# Estimates from a network trained on simulations for possibly hypothetical materials

When a neutral O vacancy in Ba2LuPO6 (Fm-3m, no. 225) is calculated with ML-DFT-LDA, the change of the net moment by a vacancy is 0.009 μB.
We ran ML-r2SCAN meta-GGA on a neutral Se vacancy in Ba3SnSeS3 (R3m, no. 160) and found that its change of the net moment by a vacancy is 0.003 μB.